Estimates, from a fitted model

# ML-estimated formation enthalpy [eV/atom]; ML-estimated shear modulus [gigapascals]
NbAl1.77Cu0.23: -0.41 92
CH4ClO4 (Pnma): -0.9 7.4
K3BN2: -0.59 12.5
C0.2Bi0.8: 0.27 14.4
Ga2.71As0.29S2: -0.9 27.9
CrBr5 (C2/m): -0.67 6.5
InClO: -1.7 22.0
PrMo: 0.10 24.4